monoclinic Sr6Sb2AsN (#14), at T = 300 K by ML-r²SCAN+rVV10 => kL (no isotope scattering) 0.96 W/m·K
triclinic Sr3Mg3Mn3P2H13 (#2) by ML-HSE06 => electronic part of the relative permittivity (εel) 5.41
CsScAl4CTe2S4 (I-4m2), (100) surface by ML-r²SCAN => ionization potential 5.31 eV
rhombohedral Rb4HgCl6 (#167) by ML-r²SCAN+rVV10 => modulus of rigidity 9.5 GPa